Estimates, from a fitted model

Columns: ML-estimated band gap [electronvolts]; ML-estimated mean atomic volume [Å³]; ML-estimated polycrystalline bulk modulus [GPa]
Ga<sub>2</sub>CuS<sub>4</sub>: 1.6 19.8 60
Y<sub>2</sub>TeO<sub>2</sub>: 2.2 19.0 90
Cu<sub>1.8</sub>S<sub>0.5</sub>Se<sub>0.5</sub>: 1.5 16.0 80
Fm-3m Rb<sub>0.4</sub>Li<sub>1.6</sub>O: 5.0 11.8 52
In<sub>1.32</sub>Ga<sub>0.68</sub>CdSe<sub>4</sub>: 2.0 27 36
Cd<sub>2</sub>Cs<sub>3</sub>Br<sub>7</sub>: 4.0 36 16
Sb<sub>0.3</sub>Bi<sub>0.7</sub>SeI: 1.4 32 23
AlAgGeTe<sub>4</sub>: 1.0 30 30
Pr<sub>0.15</sub>Cs<sub>2</sub>Dy<sub>0.85</sub>Te<sub>4</sub>Cu<sub>3</sub>: 1.3 30 29
BiP<sub>3</sub>Pb<sub>1.8</sub>Ba<sub>1.2</sub>O<sub>12</sub>: 3.7 14.5 61
FeV<sub>2</sub>TmO<sub>8</sub>: 2.0 12.9 110
ZnCu<sub>2</sub>Br<sub>6</sub>: 2.4 27 14
AgAl0.08Ga0.92S2: 2.7 21 67
I-42m Cu<sub>2</sub>AgSbS<sub>4</sub>: 1.0 21 66
GaSb0.06As0.94: 1.2 23 72
BePrCsSe<sub>3</sub>: 2.7 30 26
AlH<sub>15</sub>N<sub>5</sub>Cl<sub>2.82</sub>F<sub>0.18</sub>: 6.4 10.2 16
Fm-3m Li<sub>1.85</sub>La<sub>0.15</sub>PtH<sub>6</sub>: 3.5 8.9 36
CuAlAs<sub>2</sub>Se<sub>6</sub>: 1.3 24 29
MoP3K0.3Pb1.7O11: 2.5 13.8 53
CrO<sub>6</sub>Sr<sub>2</sub>V: 1.5 11.9 140
Mo<sub>0.87</sub>W<sub>0.13</sub>S<sub>2</sub>: 2.0 17.7 54
Nb<sub>2</sub>K<sub>3</sub>AsO<sub>11</sub>: 3.6 16.1 46
Lu<sub>0.7</sub>Pr<sub>0.3</sub>VO<sub>4</sub>: 3.5 13.6 130